# Approximate values from a learned model for known or invented materials (not simulated directly)

## Zn23La6Te (Fm-3m)
ML-DFT-r2SCAN results
imaginary part of the interband dielectric function at 2 eV: 26.5

## InZnRhNi (Pmm2)
ML-DFT-r2SCAN results
imaginary part of the interband dielectric function at 2 eV: 14.5

## Nb3MgNa4O12 (Im-3m)
ML-DFT-r2SCAN results
imaginary part of the interband dielectric function at 2 eV: 0.206

## ZrYGe4 (Amm2)
ML-DFT-r2SCAN results
imaginary part of the interband dielectric function at 2 eV: 21.4

## Rh3Y4 (C2/m)
ML-DFT-r2SCAN results
imaginary part of the interband dielectric function at 2 eV: 17.3

## Zn4CuSc (Pmma)
ML-DFT-r2SCAN results
imaginary part of the interband dielectric function at 2 eV: 21.5

## AlPd3Ti2 (Cmmm)
ML-DFT-r2SCAN results
imaginary part of the interband dielectric function at 2 eV: 15.2

## Zn2GaPt3 (P4/mmm)
ML-DFT-r2SCAN results
imaginary part of the interband dielectric function at 2 eV: 11.2

## Zn2TcBe (F-43m)
ML-DFT-r2SCAN results
imaginary part of the interband dielectric function at 2 eV: 19.3

## Y3Hf2As2Se3S3 (Immm)
ML-DFT-r2SCAN results
imaginary part of the interband dielectric function at 2 eV: 4.28

## La4Mg3Al3Ag (Amm2)
ML-DFT-r2SCAN results
imaginary part of the interband dielectric function at 2 eV: 22.6

## PdSr3Ba (Pm-3m)
ML-DFT-r2SCAN results
imaginary part of the interband dielectric function at 2 eV: 7.9

## Sn3Co16In3Ca4Rb (P3m1)
ML-DFT-r2SCAN results
imaginary part of the interband dielectric function at 2 eV: 15.4

## Cu5La4Ca (Fmm2)
ML-DFT-r2SCAN results
imaginary part of the interband dielectric function at 2 eV: 12.4

## Mn3Pt4Pd2 (Cmc21)
ML-DFT-r2SCAN results
imaginary part of the interband dielectric function at 2 eV: 25.6

## Mg4In2Ga (Fm-3c)
ML-DFT-r2SCAN results
imaginary part of the interband dielectric function at 2 eV: 25.2